Approximate values from a learned model for real and hypothetical materials.

| Crystal | Space group | Theory | Remark | Result |
|---|---|---|---|---|
| non-crystalline Ta0.72Al0.28O2.22 | - | ML-r2SCAN+rVV10 | a learned potential made the glass | average cation coordination number 5.26 |
| W4FePt5 | P4/mmm | ML-r2SCAN | - | elastic stiffness constant C44 154.0 GPa |